Estimated by a model fitted to DFT

With estimated HSE06, we obtain for the nearest-neighbour pair of Na occupying one Hf site and the Zr_Hf substitutional defect in monoclinic HfO2 (P21/c) a binding energy for Na_Hf(0) + Zr_Hf(0) → Na_Hf–Zr_Hf(0) of 0 eV.
Calculations on substitutional Ge on the Al sublattice beside As in place of one O atom in θ-Al2O3 with ML-HSE06 yield a fixed-charge binding energy (q = +2) of -0.23 eV.
Calculations on a complex of a C atom occupying a Si site and Y replacing a Si atom in α-quartz SiO2 with surrogate HSE06 yield a binding energy (positive if they attract) (Fermi level at mid-gap) of 1.08 eV.
With surrogate HSE06, we obtain for the Pd-on-Si substitution and the Te_C substitutional defect side by side in 4H-SiC an energy released by the reaction Pd_Si(-1) + Te_C(0) → Pd_Si–Te_C(-1) of 2.05 eV.
Calculations on Au at a site normally held by Si as a nearest neighbour of substitutional Al on the Si site in silicon with ML-HSE06 yield a pair binding energy for a Fermi level at the valence band's top of 1.27 eV.